Approximate values: calculated results with some random noise added.

The table lists the approximate hybrid DFT (HSE06) binding energy (positive if they attract) (Fermi level at mid-gap) for a Zn_Ga-W_In pair in monoclinic ZnGaInO4 (#10, long-range-ordered alloy) (remark: W_In(+3) may not be converged) as about 1.07 eV.
With exchange and correlation described by approximate hybrid DFT (HSE06), the binding energy (positive if they attract) (Sr_Hf(0) + Y_Zr(-1) → Sr_Hf–Y_Zr(-1)) for Sr on Hf's site next to Y on Zr's site in HfZrO4 (Pc, an ordered alloy) is 0.21 eV.
For a system consisting of Sb_As at the In0.25Ga0.75As/GaAs(001) interface (0.78×10¹⁴ cm⁻²), the approximate DFT (r2SCAN) shift of the band offsets (In0.25Ga0.75As less GaAs) is 0.02 eV.
In the case of Pb_Ge or Pb_Si at the Si0.75Ge0.25/Si(001) interface (1.69×10¹⁴ cm⁻²) (remark: the alloy is an ordered stand-in), the segregation energy (from the interior of Si) from approximate hybrid DFT (HSE06) is about -0.04 eV.
For Zr migration by the vacancy mechanism in CoSi2 (Fm-3m, fluorite-type, on Co's site, paired with a vacancy of Co), the migration barrier (in all three dimensions) expected from approximate DFT (r2SCAN) is about 2.15 eV.
The value we adopt for the approximate r2SCAN (VASP, relaxed, k points: 4) segregation energy from the bulk of substitutional As on Si site 3 of plane 5, with 4 Si nearest neighbors, in wide sample 2 of an amorphous Ti0.50Si0.50 contact to Si is -0.01 eV.
For a Si_Al-B_Al pair in AlN, the binding energy (positive if they attract) (between neutral defects) at the approximate hybrid DFT (HSE06) level of theory is about 1.20 eV.
Method: approximate hybrid DFT (HSE06); property: metastable transition level below conduction band (+1/0); structure: Al on Sc's site next to N on O's site in cubic Sc2O3 (Ia-3); value: about 4.17 eV.
Note that the approximate hybrid DFT (HSE06) binding energy (positive if they attract) (Ti_Hf(0) + v_O(+1) → Ti_Hf–v_O(+1)) for a V_O-Ti_Hf pair in tetragonal HfSiO4 (#141) is 1.0 eV.
[approximate DFT (r2SCAN)] The solute-vacancy binding energy (positive if they attract) for diffusion of the Si_Ti-V_Ti complex in hcp Ti is about 0.04 eV.
Method: approximate r2SCAN+rVV10 with HSE06 band edges; property: electron barrier from the lower sheet into the upper; structure: a LaOCl/CaI2 van der Waals heterostructure; value: about -0.1 eV.
Question: For Li migration by the interstitial mechanism in YOF (R-3m, rhombohedral, charge +1) (remark: The lowest form's or the saddle's largest moves, in the smaller cell and then in HSE06, add up to over 0.8 Å, so HSE06's value is less sure), what is the migration barrier (within the (0 0 1) plane) in approximate DFT (r2SCAN)? Answer: 1.9 eV.
Within the approximate r2SCAN+rVV10 approximation, the unrelaxed work of separation for monolayer ZrS2 on Co(10-10) takes the value 1.6 J/m².
